Rough figures, taken from calculations and perturbed at random.

The table lists the approximate HSE06 binding energy (positive if they attract) (Ga_As(0) + Te_As(+1) → Ga_As–Te_As(+1)) for the complex formed by a Te substitutional on As and Ga on the As site in gallium arsenide GaAs as 0.1 eV.
We report the approximate HSE06 binding energy (positive if they attract) (Fermi level at the valence band's top) for Zn on Sn's site next to interstitial H in rutile SnO2 (P42/mnm) (remark: the host may rearrange around Zn_Sn–H_i(+1); the host may rearrange around Zn_Sn(+2)) as 0.15 eV.
Density functional theory with approximate r²SCAN puts the binding energy (positive if they attract) (In_Ga(0) + v_Ga(+1) → In_Ga–v_Ga(+1)) for the complex formed by the Ga vacancy and an In substitutional on Ga in gallium nitride GaN (remark: In_Ga–v_Ga(+1) can rearrange into a lower defect; In_Ga–v_Ga can rearrange into a lower defect) at -0.2 eV.
Approximate PBE0 predicts the binding energy (positive if they attract) (B_Si(-1) + P_Si(-1) → B_Si–P_Si(-2)) for the complex formed by a P substitutional on Si and a B substitutional on Si in quartz (SiO₂) (No. 154) (remark: the host may rearrange around B_Si–P_Si(-2)) to be about 0.05 eV.
The binding energy (positive if they attract) (Fermi level at the valence band's top) that approximate HSE06 assigns to the complex formed by Sn at a substitutional site and Bi at a substitutional site in Si is -0.06 eV.
For the binding energy (positive if they attract) (Sn_Hf(0) + Ta_Hf(+1) → Sn_Hf–Ta_Hf(+1)) for the complex formed by a Ta substitutional on Hf and a Sn substitutional on Hf in monoclinic HfO₂ (No. 14), the approximate PBE0 value is 0.0 eV.
As for the complex formed by the O vacancy and a Ga substitutional on Hf in hafnium zirconium oxide HfZrO₄ (No. 7, atomically ordered alloy), the binding energy (positive if they attract) (Ga_Hf(-1) + v_O(-2) → Ga_Hf–v_O(-3)) with approximate r²SCAN comes out at 1.77 eV.
We report the approximate HSE06 binding energy (positive if they attract) (In_Si(-1) + Si_i(+1) → In_Si–Si_i(0)) for the complex formed by a native Si interstitial and In at a substitutional site in Si as 0.6 eV.
Evaluating the binding energy (positive if they attract) (C_N(+3) + Zn_Al(0) → C_N–Zn_Al(+3)) for the complex formed by a Zn substitutional on Al and a C substitutional on N in aluminum nitride AlN (remark: C_N–Zn_Al(+3) has rearranged away from the named sites) with approximate HSE06 gives 3.56 eV.
The approximate r²SCAN number for the binding energy (positive if they attract) (C_O(0) + S_O(0) → C_O–S_O(0)) of C on O's site next to S on O's site in β-Ga2O3 (C2/m) is 1.5 eV.
The binding energy (positive if they attract) (Fermi level at mid-gap) obtained with approximate HSE06 for the complex formed by a Ta substitutional on Hf and an In substitutional on Hf in monoclinic HfO₂ is about 0.7 eV.
Density functional theory with approximate r²SCAN puts the binding energy (positive if they attract) (S_O(+6) + F_i(-1) → S_O–F_i(+5)) for the complex formed by interstitial F and a S substitutional on O in monoclinic HfO₂ (No. 14) (remark: S_O–F_i(+5) can rearrange into a lower defect; the host may rearrange around S_O–F_i(+5); S_O–F_i(+5) may not be converged; S_O–F_i can rearrange into a lower defect; the host may rearrange around S_O(+6); S_O(+6) may not be converged; F_i can rearrange into a lower defect) at about 2.70 eV.
Evaluating the binding energy (positive if they attract) (La_Hf(+1) + Ti_Hf(0) → La_Hf–Ti_Hf(+1)) for the complex formed by a Ti substitutional on Hf and a La substitutional on Hf in hafnium zirconium oxide HfZrO₄ (No. 7, atomically ordered alloy) (remark: the host may rearrange around La_Hf–Ti_Hf(+1); the host may rearrange around La_Hf(+1)) with approximate r²SCAN gives -0.02 eV.
